Surrogate-model predictions for materials that may not exist (not calculations)

| Formula | Symmetry | Functional | Mean lattice thermal conductivity with one isotope of each element at 300 K by the Boltzmann equation in r2SCAN [W/(m K)] |
|---|---|---|---|
| La2BeZnAu2S6 | P-1 | ML-DFT-r2SCAN | 0.91 |